These calculated values have been blurred a little, so none is exact.

If you need the segregation energy (from the interior of Ge) for S in place of Ge or Si at the interface of Si0.5Ge0.5 on Ge(001) (1.55×10¹⁴ per cm²) (remark: the alloy is an ordered stand-in), approximate DFT-r2SCAN gives -0.3 eV.
Evaluating the segregation energy (from the interior of Si) for Se incorporated on Ge or Si sites at the boundary between the Ge layer and the underlying Si(001) (2D concentration of 0.84×10¹⁴ atoms per cm²) with approximate DFT-r2SCAN gives 0.01 eV.
With exchange and correlation described by approximate DFT-r2SCAN, the segregation energy (from the interior of AlAs) for Al- or Ga-site Zn at the AlAs-on-GaAs(001) interface (2D concentration of 1.56×10¹⁴ atoms per cm²) is -0.3 eV.
Estimated segregation energy (from the interior of Al0.25Ga0.75As) for S in place of As at the interface of Al0.25Ga0.75As on GaAs(001) (1.56×10¹⁴ per cm²) (approximate DFT-HSE06): about -0.01 eV.
For the segregation energy (from the interior of Si0.5Ge0.5) for Si₀.₅Ge₀.₅ on Ge(001) with a substitutional Ga impurity (Ge or Si site) at the interface (2D concentration of 0.78×10¹⁴ atoms per cm²) (remark: the alloy is an ordered stand-in), the approximate DFT-r2SCAN value is -0.2 eV.
With exchange and correlation described by approximate DFT-r2SCAN, the segregation energy (from the interior of In0.5Ga0.5P) for Ga- or In-site Be at the In₀.₅Ga₀.₅P-on-GaAs(001) interface (2D concentration of 0.78×10¹⁴ atoms per cm²) is about -0.2 eV.
For the segregation energy (from the interior of Si) for Cl in an interfacial interstitial site of the Si-on-Si₀.₇₅Ge₀.₂₅(001) heterostructure (2D concentration of 0.83×10¹⁴ atoms per cm²) (remark: the alloy is an ordered stand-in), the approximate DFT-r2SCAN value is about -0.07 eV.
Checked the approximate DFT-r2SCAN segregation energy (from the interior of Si) for In in place of Ge or Si at the interface of Si0.5Ge0.5 on Si(111) (1.95×10¹⁴ per cm²) (remark: the alloy is an ordered stand-in) and got about -0.28 eV.
We report the approximate DFT-r2SCAN segregation energy (from the interior of In0.5Ga0.5As) for As- or P-site Sb at the In₀.₅Ga₀.₅As-on-InP(001) interface (2D concentration of 1.43×10¹⁴ atoms per cm²) as about 0.01 eV.
